Estimates for ideal, clean interfaces

the CoPt(100)/InOF(100) interface was studied in surrogate r2SCAN+rVV10 (remark: this method failed a lab check: work of separation), where its interfacial work of separation equals 1.6 J/m^2.
Within surrogate r2SCAN+rVV10, the Gd3BiO3(100)/ZnSe(110) interface is found to have an interfacial work of separation of 1 J/m^2.
Within surrogate r2SCAN+rVV10, the Co2FeAl(110)/CaTiO3(100) interface (remark: this method failed a lab check: work of separation) is found to have an interfacial work of separation of 1.4 J/m^2.
Within surrogate r2SCAN+rVV10, the Ti3AlN(110)/SrF2(110) interface (remark: this method failed a lab check: work of separation) is found to have an interfacial work of separation of 1.6 J/m^2.